According to an ML model of a learned potential, amorphous Al oxynitride with 23% N has a mass density (ρ) of 2.98 g/cm^3.
At the ML-BEEF-vdW, on RPBE's structures level, the (001) surface of ZnHf2Si (P21/m, monoclinic) shows an energy of adsorption E_ad of hydrogen at the BEEF-vdW level of -0.50 eV.
At the ML-DFT (r2SCAN) level, Sn5Rh3Fe8Ta8Li3 (Cm, monoclinic) shows an enthalpy of formation of -0.18 eV per atom.
According to ML-hybrid DFT (HSE06), InTeF (P21/m, monoclinic) has an estimated E_gap of 1.63 eV.
According to ML-r2SCAN+rVV10, amorphous Te62Al38 oxide (remark: a learned potential made the glass) has a Young's modulus E of 58 GPa.
According to ML-DFT (r2SCAN), Si4Cd2O (C2/m, monoclinic) has an enthalpy of formation of -0.42 eV per atom.
According to ML-r2SCAN with HSE06 band edges, Si (100) with a Sc5Si3 overlayer, with segregated N (remark: this method failed a lab check) has a barrier height Φ_Bn of 0.19 eV.
According to ML-DFT (r2SCAN), amorphous Ta0.48P0.26Hf0.26O2.37 (remark: a learned potential made the glass) has a dielectric constant κ (static) of 12.5.
According to ML-r2SCAN+rVV10 with HSE06 band edges, orthorhombic ZnSb (100) grown on cubic GaAs (100) has a valence band offset ΔE_v (positive if lower in GaAs) of 0.42 eV.
According to ML-DFT (r2SCAN), a crystalline Al3Cu gate electrode on a-HfO2 (remark: a learned potential made the glass) has an unrelaxed W_sep of 2.04 J m⁻².
At the ML-r2SCAN+rVV10 level, a neutral bromine vacancy in Sr3RbTe3Br (P4/mmm, tetragonal) (Br-rich conditions) shows an E_f of 4.49 eV.
According to ML-DD-RSH-CAM, substitutional nitrogen on the oxygen site in YBiTeO6 (P312, trigonal) (remark: further charges may be stable) has an E(-1/0) - E_VBM of 1.94 eV.
According to ML-r2SCAN+U, the (010) surface of TcCuO4 (Cmcm, orthorhombic) has a valence band maximum below the vacuum level of 6.33 eV.
According to ML-DFT (r2SCAN), Ru3NiP8 (R32, rhombohedral) has an estimated E_gap of 0.00 eV.
At the ML-hybrid DFT (HSE06) level, InBH18C16N4 (P-3m1, trigonal) shows an estimated E_gap of 3.94 eV.
According to ML-r2SCAN+rVV10 with HSE06 band edges, Pa-3 PtAs2(100) on Fm-3m CaF2(110) has a valence band offset ΔE_v (positive if lower in CaF2) of 3.91 eV.
At the ML-r2SCAN+rVV10 level, PuNa2Br6 (R-3, rhombohedral) shows an enthalpy of formation of -1.69 eV per atom.
According to an ML model of a dielectric-dependent hybrid + spin-orbit coupling, the Ca0.5Sr0.5SnO3/KNbO3 interface grown on K0.5Ag0.5TaO3(001) (remark: this method failed a lab check) has a conduction band offset ΔE_c (positive if lower in Sr0.5Ca0.5SnO3) of -1.14 eV.
At the ML-r2SCAN+rVV10 level, amorphous Al8Ge23P13Te56 (remark: a learned potential made the glass) shows a mass density (ρ) of 5.03 g/cm^3.
At the ML-DFT (r2SCAN) level, Sc2Ni6Dy3 (Im-3m, cubic) (remark: 4f levels left out) shows an estimated E_gap of 0.00 eV.
According to ML-DFT (r2SCAN), the (132) surface of Zn5PtY2 (Cmcm, orthorhombic) has an E_ads of NH3 (r2SCAN) of -1.02 eV.
At the ML-DFT (r2SCAN) level, the (101) surface of Mg16PdSn7O32 (P2/m) shows a surface energy σ of 1.27 J m⁻².
At the ML-r2SCAN+rVV10 level, OsSmLa6Br12 (P-1, triclinic) shows a m_e* of 6.6 m₀.
At the ML-r2SCAN+rVV10 level, FeIn2Se4 (I-4) shows a hole effective mass m_p* of 5.2 m₀.